Surrogate-model predictions

When Pm-3m LaZn(111) on Pm-3m MgAu(110) is calculated with ML-r2SCAN+rVV10, the work of separation is 1.93 J/m2.

When I4/mcm Zr2Ni(101) on Pnnm CrB4(100) is calculated with ML-r2SCAN+rVV10, the work of separation is 5.48 J/m2.